Every entry in this file is a machine-learned estimate of what the listed functional would return, not a calculated or measured result. Some random noise has been added.

For the binding energy Eb (neutral pair from neutral constituents, positive means attraction) of a defect pair of silicon-site sodium and a scandium interstitial in zircon (ZrSiO4), ML-HSE yields about 9.7 eV.
The ML-HSE result for the Eb (neutral defects, > 0 is attractive) of iron on the silicon site neighboring tellurium on the oxygen site (Fe_Si–Te_O) in zircon-type HfSiO4 is 2.4 eV.
The binding energy (positive if they attract) (between neutral defects) for Hf on C's site next to interstitial Ag in C (Fd-3m), according to ML-HSE, is 1.96 eV.
System: the Ga-H pair (GaB–HAs) in cubic BAs (F-43m); functional: ML-HSE; association energy for neutral pair from neutral constituents (positive if bound): 1.3 eV.
ML-HSE puts the E_bind for neutral pair from neutral constituents (positive if bound) for Se on S's site next to interstitial Mo in zinc-blende ZnS (F-43m) at 0.5 eV.
When a pair made of oxygen at the tellurium position and vanadium at the zinc position in zinc telluride (ZnTe) (F-43m, #216) is treated with ML-HSE, the pair binding energy (neutral pair from neutral constituents, positive = bound) is 1.6 eV.
Entry for a complex of an interstitial N atom and substitutional Bi on the W site (N_i–Bi_W) in 2H-tungsten diselenide (P6_3/mmc, #194): ML-HSE binding energy (positive if they attract) (between neutral defects) = 0.57 eV.
The predicted binding energy (neutral defects, positive if bound) for Si-site Al adjacent to Zr at an interstitial site in quartz (silicon dioxide) (P3221, #154), using ML-HSE, is 7.1 eV.
As for Ca substituting for Mo and a single Bi atom replacing Mo side by side in MoSe2 monolayer, the defect-pair binding energy (all species neutral, positive for attraction) with ML-HSE comes out at about 0.7 eV.
The value we adopt for the ML-HSE binding energy (neutral pair from neutral constituents, energy cost of separating the pair) of a titanium–chromium defect pair (Tiᵢ–Cr_Sn) in tetragonal SnO is 0.82 eV.
Our ML-HSE estimate of the binding energy (positive if they attract) (between neutral defects) for the complex formed by Pd replacing Ga and Hf replacing In (Pd_Ga–Hf_In) in CuAu-I ordered In0.5Ga0.5As (ordered alloy structure) is 0.74 eV.
